Estimates, from a fitted model

For each compound: ML-estimated dielectric constant; ML-estimated bandgap [electron volts]; ML-estimated total thermal conductivity [W/(m K)]
CsK₃PbO₄: 9.1, 2.36, 1.04
MnCo₁.₃₄Fe₀.₆₆O₄: 15.1, 1.28, 4.84
Se₀.₉₂O₀.₀₈: 10.6, 1.91, 0.92
SrCu3Hf4O12: 35.2, 2.22, 3.14
C₅.₄Ag₀.₆H₂F₃: 3.82, 2.90, 1.93
TiV₂O₇: 22.5, 2.35, 3.94
Ca₃LaNb₃O₁₂ (#148): 33.5, 4.25, 1.34
Cs₂TiMn₃O₉ (#176): 14.4, 1.80, 1.67
B₂Se₃: 6.3, 2.29, 8.7
Sr₂Zn₂O₂SeS: 10.4, 3.03, 2.18
Li9Nb2I3O17: 11.3, 3.86, 1.06
SiZnTe₃: 13.1, 1.29, 1.17
TmTiTaO₆: 26.2, 3.60, 2.26
Ho2S2O: 16.4, 3.14, 2.60
Ca₂MgMoO₆: 19.7, 2.75, 3.31
SnCl0.2Br1.8 (Pnma): 30.0, 3.28, 0.56